Estimated by a model fitted to DFT

Crystal  Symmetry  Case  Functional  Remark  Result
4H-SiC  -  Be_Si-Ni_i pair  estimated HSE06  -  charge-neutral pair binding energy 3.19 eV
monoclinic HfO2  -  In_Hf-Na_i pair  ML-predicted HSE06  shallow levels aren't counted  transition level above valence band (+1/0) 0.33 eV
β-Ga2O3  -  first-neighbour pair formed by the Sn_Ga substitutional defect and As on the Ga sublattice  ML-estimated HSE06  -  pair binding energy for a Fermi level at mid-gap -0.67 eV
Si3N4  P63/m  Ge migration by the interstitial mechanism, β-phase, charge +4  surrogate r2SCAN  -  migration barrier 0.4 eV
wurtzite AlN  -  Ga substituting for N next to an In_Al substitution  ML-estimated HSE06  -  stabilization energy of the pair in Ga_N(+2) + In_Al(0) → Ga_N–In_Al(+2) 0.46 eV
α-Al2O3  R-3c  Cr atom at an interstitial site paired with a K atom at an interstitial site  ML-predicted HSE06  -  pair binding energy (Cr_i(+3) + K_i(+1) → Cr_i–K_i(+4)) -0.92 eV
Hf0.5Zr0.5O2 in hafnia's polar orthorhombic form, with Hf and Zr in alternate (001) planes  -  aluminum substituting for zirconium paired with beryllium in place of one zirconium atom  estimated HSE06  shallow levels aren't counted  transition level above valence band (+1/0) 0.82 eV
monoclinic ZrO2  -  single Ge atom replacing Zr directly beside interstitial Na  surrogate HSE06  -  complex binding energy, Ge_Zr(0) + Na_i(+1) → Ge_Zr–Na_i(+1) 0.53 eV
zinc-blende InP  F-43m  complex of Ta substituting for In and one N atom in place of a host P atom at nearest-neighbour separation  surrogate HSE06  -  reaction energy gain for N_P(0) + Ta_In(+2) → N_P–Ta_In(+2) -0.11 eV
silicon  -  W_Si-Mn_i complex  ML-predicted HSE06  shallow levels aren't counted  E(+1/0) − E_VBM 0.95 eV
hexagonal La2O3  -  complex of scandium at a lanthanum site and silicon in place of one oxygen atom  estimated HSE06  shallow levels aren't counted  transition level above valence band (+6/+4) 2.26 eV
quartz-type GeO2  -  calcium replacing a germanium atom next to selenium on the oxygen site  ML-HSE06  shallow levels aren't counted  transition level for 0/-1 relative to the VBM 3.27 eV
sinoite (Si2N2O)  -  As substituting for O and substitutional Ca on the Si site side by side  ML-HSE06  -  energy lowering upon pairing, As_O(0) + Ca_Si(-2) → As_O–Ca_Si(-2) 0.42 eV
fluorite CaF2  -  substitutional As on the F site and a vacancy left by a missing F atom on neighbouring sites  ML-estimated HSE06  -  binding energy (positive if they attract) (As_F(+1) + v_F(+1) → As_F–v_F(+2)) 0.65 eV
α-quartz SiO2  -  Se replacing an O atom next to an extra, interstitial F atom  ML-estimated HSE06  -  binding energy at E_F = the valence band's top 2.41 eV
zinc-blende GaP  F-43m  substitutional Mg on the Ga sublattice next to substitutional Ti on the Ga sublattice  ML-estimated HSE06  shallow levels aren't counted  ε(0/-1) referenced to the valence band edge 1.36 eV
bixbyite In2O3  -  nearest-neighbor pair of interstitial O and Se substituting for O  ML-HSE06  shallow levels aren't counted  thermodynamic charge transition level (0/-2) from the valence band 2.53 eV